Estimates from a network trained on simulations

Task: estimate the ML-HSE06 hybrid DFT result for Zn-site Li (LiZn) in Zn<sub>2</sub>Ge<sub>2</sub>As<sub>3</sub>P (C2, No. 5) (remark: further charges may be stable).
Answer: (0/-) level relative to the valence band maximum 0.02 eV

Q: What does ML-r²SCAN with HSE06 band edges give for Sn-site vanadium in stannite Cu<sub>2</sub>MgSnSe<sub>4</sub> (remark: further charges may be stable)?
A: The (0/-) level relative to the valence band maximum is 0.63 eV.

Task: estimate the ML-HSE06 hybrid DFT result for Ca-site Li (LiCa) in Ca<sub>2</sub>AgBiS<sub>4</sub> (Fmm2, No. 42) (remark: further charges may be stable).
Answer: (0/-) level relative to the valence band maximum 0.01 eV

Task: estimate the ML-HSE06 hybrid DFT result for interstitial O in Al2Mo3O12 (Pbcn) (remark: further charges may be stable).
Answer: (0/-) level relative to the valence band maximum 3.39 eV

Q: What does ML-HSE06 hybrid DFT give for the Be vacancy (VBe) in Na<sub>4</sub>Be(NH<sub>2</sub>)<sub>6</sub> (Fdd2, No. 43) (remark: further charges may be stable)?
A: The (0/-) level relative to the valence band maximum is 2.03 eV.

Task: estimate the ML-r²SCAN+rVV10 with HSE06 band edges result for S-site N (NS) in MoS<sub>2</sub> (P6<sub>3</sub>/mmc, No. 194) (remark: further charges may be stable).
Answer: (0/-) level relative to the valence band maximum 0.17 eV

Task: estimate the ML-r²SCAN with HSE06 band edges result for C on P's site in Be2Si3HgP6 (P21) (remark: further charges may be stable).
Answer: (0/-) level relative to the valence band maximum 0.04 eV

Q: What does ML-HSE06 hybrid DFT give for Pm on K's site in K3ZnH5 (I4/mcm) (remark: further charges may be stable; 4f levels left out)?
A: The (0/-) level relative to the valence band maximum is 4.28 eV.